Crystal	Space group	Functional	Remark	Result
Ag3SF	R3	ML-r2SCAN	-	G 8.8 GPa
Ag3SbTe3	P2_1/c	ML-r2SCAN	-	ε∞ (r2SCAN) 14.7
sodium hexafluoromanganate(III)	P2_1/c	ML-r²SCAN+U and PBEsol+U	-	static dielectric constant 7.3
amorphous Te0.59B0.32La0.09O1.795	-	ML-r²SCAN+rVV10	a learned potential made the glass	dens. 4.92 g/cm3